Approximate values from a learned model for possibly hypothetical materials (not first-principles results).

ML-DFT (r2SCAN) gives zirconium rhenium oxide (Zr15ReO32) (space group P1) a predicted band gap E_g of 1.78 eV.
ML-DFT (r2SCAN) gives amorphous SiO2/HfO2 with an oxide layer of 50% Lu and 50% V (remark: a learned potential made the glass; this method failed a lab check; the HfO2 is largely crystalline) a Vth change of -0.120 V.
ML-HSE06 + spin-orbit coupling gives In0.6875Al0.3125As0.75Sb0.25/GaSb on GaAs(001) (remark: this method failed a lab check) a conduction band step from In0.6875Al0.3125As0.75Sb0.25 to GaSb of 0.35 eV.
ML-DFT (r2SCAN) predicts that the manganese–vanadium anti-site defect pair in zinc manganese vanadium nitride (Zn3MnVN4) (space group P21) (charge: 0) has an E_f (close antisite pair) of 1.18 eV.
ML-r2SCAN+D4 predicts that In2TeS (space group Pc) has a predicted band gap E_g of 1.06 eV.
ML-r2SCAN, quasi-harmonic to first order gives Sc5P3 (space group Pnma) a mean linear thermal expansion coefficient at room temperature from r2SCAN of 10.6 ppm/K.
ML-r2SCAN+rVV10 gives La59As41 glass (remark: a learned potential made the glass) a Young's modulus of elasticity of 47.5 GPa.
ML-r2SCAN+rVV10 gives monolayer PtSe2 on Tl(0001) a W_ad (unrelaxed) of 0.59 J/m2.
ML-DFT (r2SCAN) predicts that 50.3SiO2·47.2TiO2·2.6La2O3 glass (remark: a learned potential made the glass) has a form. energy of -2.99 eV per atom.
ML-DFT (r2SCAN) predicts that potassium dysprosium sulfide (KDy3S4) (space group Pm-3m) (remark: 4f levels left out) has a predicted band gap E_g of 0.00 eV.
ML-DFT (r2SCAN) predicts that Y6Ru5Au intermetallic (space group Immm) has a predicted band gap E_g of 0.00 eV.
ML-DFT (r2SCAN) gives Sr3Np6Tl9Ga4S24 (space group C2/m) a ΔH_f of -1.35 eV per atom.